Output of a DFT surrogate (not first-principles results).

Formula & Symmetry & Theory & Colour parameter L* \\
\hline
Sn2In3Si9 & Immm & ML-r²SCAN & 82 \\
AlCr2TiC2 & P6_3/mmc, No. 194 & ML-r²SCAN & 75 \\
Mn2LaSiC & Cmcm, No. 63 & ML-r²SCAN & 75 \\
Au18Pd3Fe4Al6Sc2 & P3, No. 143 & ML-r²SCAN & 82 \\